{"compound": "ErAgPb", "space_group": "P-62m", "method": "ML-DFT (r2SCAN)", "bare plasma frequency ωpl [eV]": 1.62}
{"compound": "Ce8Pt2ZrO20", "space_group": "Cmmm", "system": "Pt/Zr site exchange, charge: 0", "method": "ML-DFT (r2SCAN)", "antisite pair formation energy (nearby sites) [eV]": 1.23}